Estimated by a model fitted to DFT

Compound  Space group  System  Method  Remark  Result
quartz-type GeO2  -  Ca replacing a Ge atom paired with an In_Ge substitution  estimated HSE06  -  energy gain upon Ca_Ge(-1) + In_Ge(-1) → Ca_Ge–In_Ge(-2) -0.14 eV
β-Ga2O3  -  Li in place of one Ga atom paired with an O interstitial  estimated HSE06  -  binding energy when E_F lies at the conduction band's bottom -1.02 eV
In0.5Ga0.5As, with In and Ga in alternate (001) planes (the real alloy is mostly random)  -  Li-on-In substitution and the Sn-on-In substitution on neighbouring sites  ML-HSE06  -  binding energy with the Fermi level at mid-gap 0.53 eV
θ-Al2O3  -  Hf(i) in the +1 charge state  ML-predicted HSE06  -  rate-limiting migration barrier 1.59 eV
4H-SiC  P63mc  interstitial O and Sc occupying one Si site side by side  estimated HSE06  -  binding energy (positive if they attract) (Sc_Si(0) + O_i(0) → Sc_Si–O_i(0)) 1.33 eV
HfO2  P21/c  N_i with charge +1, monoclinic  ML-estimated r2SCAN  -  activation energy for migration 2.17 eV
beta-Si3N4  P63/m  vacancy of Si next to interstitial Fe  ML-estimated HSE06  -  binding energy (positive if they attract) (between neutral defects) 6.61 eV
α-GaN  -  single Cl interstitial paired with the O-on-N substitution at nearest-neighbour distance  estimated HSE06  shallow levels aren't counted  transition level above valence band (+2/+1) 1.6 eV
diamond cubic Si  Fd-3m  Be_Si-O_i pair  ML-predicted HSE06  -  defect-pair binding energy for Be_Si(-2) + O_i(0) + h⁺ → Be_Si–O_i(-1) 0.51 eV
α-quartz SiO2  -  interstitial Cu next to interstitial Na  surrogate HSE06  -  complex binding energy, Cu_i(-1) + Na_i(+1) → Cu_i–Na_i(0) 1.8 eV
CaF2  Fm-3m  C_i interstitial paired with a Co_i interstitial  ML-predicted HSE06  -  pair binding energy at total charge +1 0.89 eV
wurtzite ZnO  -  arsenic in place of one zinc atom paired with an indium atom occupying a zinc site  ML-predicted HSE06  -  binding energy of the +3 complex -0.88 eV
InGaZnO4  P2/m  Ca in place of one Ga atom paired with an extra, interstitial Li atom, an ordered alloy  ML-estimated HSE06  -  binding energy of the complex formed via Ca_Ga(0) + Li_i(+1) → Ca_Ga–Li_i(+1) 0.23 eV
Hf0.5Zr0.5O2 in hafnia's polar orthorhombic form, with Hf and Zr in alternate (001) planes  -  N on O's site next to Zn on Hf's site  ML-estimated HSE06  -  binding energy (positive if they attract) (N_O(+4) + Zn_Hf(-1) → N_O–Zn_Hf(+3)) 3.62 eV
monoclinic ZrO2  P21/c  Ti_Zr-N_i complex  ML-estimated HSE06  -  binding energy (attraction positive) for Ti_Zr(0) + N_i(+2) → Ti_Zr–N_i(+2) 0.47 eV
wurtzite AlN  -  La on Al's site next to W on Al's site  ML-HSE06  shallow levels aren't counted  +1/0 thermodynamic level (from VBM) 3.86 eV
SiGe  -  Co in interstitial configuration with charge -1, ordered zinc-blende  surrogate r2SCAN  -  long-range migration barrier 0.57 eV
Si2N2O  Cmc21  Mo migration by the interstitial mechanism, orthorhombic, charge +1  ML-r2SCAN  -  activation energy for migration 0.52 eV
C  Fd-3m  migration of interstitial O, diamond-cubic, charge 0  ML-predicted HSE06  -  migration enthalpy 3.54 eV
ZrSiO4  I41/amd  N in interstitial configuration in the -1 charge state, zircon-type  ML-estimated r2SCAN  -  diffusion barrier 1.27 eV
zinc-blende GaAs  -  -2 state of I_As bound to a nearest-neighbour As vacancy  estimated r2SCAN  -  migration barrier 3.13 eV
h-BN  -  tin substituting for boron beside tin substituting for boron  ML-HSE06  -  binding energy (positive if they attract) (Fermi level at the conduction band's bottom) -0.22 eV
rutile SnO2  P42/mnm  nearest-neighbour pair of Se occupying one O site and substitutional Sc on the Sn site  estimated HSE06  -  binding energy (positive if they attract) (Sc_Sn(-1) + Se_O(0) → Sc_Sn–Se_O(-1)) 0.12 eV
hexagonal La2O3  P-3m1  Be on La's site next to W on La's site  ML-estimated HSE06  -  energy released by the reaction Be_La(-2) + W_La(-3) → Be_La–W_La(-5) 0.01 eV